Compound; Space group; Case; Functional; Remark; Result
C2/m Ni3Sn4(001) on Pnnm RuSb2(010), fit 3; -; -; ML-r²SCAN+rVV10; this method failed a lab check; interfacial work of separation 1.5 J m⁻²
HgSe0.5625S0.4375/Ga0.6875In0.3125P heterojunction, strained to InP (001); -; -; ML-HSE06 + SOC; this method failed a lab check; valence band offset E_v(HgS0.4375Se0.5625) − E_v(In0.3125Ga0.6875P) 0.0 eV
CH2N4; P1; -; ML-r²SCAN; -; static k value 3.7
BaPbAl4O8 (barium lead aluminum oxide); Imm2; (013)-oriented surface, from the bulk band edges; ML-HSE; -; ionization potential 7.2 eV
MoScBaCsO6; F-43m; (110)-oriented surface; ML-r²SCAN; -; specific surface energy 0.9 J m⁻²
PtGaZr7Li7Se15; Fd-3m; -; ML-HSE; -; predicted band-gap energy 0.2 eV
non-crystalline 66.7SnO2·33.3Ga2O3; -; -; ML-r²SCAN+rVV10; a learned potential made the glass; gravimetric density 6.1 g/cm^3
amorphous Si42Mg28Ta22Y8 oxide; -; -; ML-r²SCAN; a learned potential made the glass; predicted bandgap with tail states 4.1 eV
LaNi2In2 intermetallic; I4/mmm; (110)-oriented surface; ML-r²SCAN; -; specific surface energy 1.1 J m⁻²
Sc3In on ZnO(000-1); -; -; ML-r²SCAN with HSE06 band edges; this method failed a lab check; electron injection barrier -0.2 eV
BaRhCu2; P-6; -; ML-r²SCAN; -; E_f -0.1 eV/atom
LaIrAl2 intermetallic; Cmcm; -; ML-r²SCAN, quasi-harmonic to first order; -; mean linear thermal expansion coefficient at 300 K from r2SCAN 9 ppm/K
K2HfO3 (potassium hafnium oxide); Cmcm; -; ML-r²SCAN; -; B_0 61 GPa
Mn2CoSiO4; Cm; -; ML-r²SCAN+U and HSE06; -; static k value 11
In7Rb2KSb5P3; I212121; P_Sb + Sb_P antisite pair, charge: 0; ML-r²SCAN+rVV10; -; defect formation energy E_form of a closely spaced antisite pair -0.1 eV
CrP2 on AlN(000-1); -; -; ML-r²SCAN; -; interfacial energy σ 2.3 J m⁻²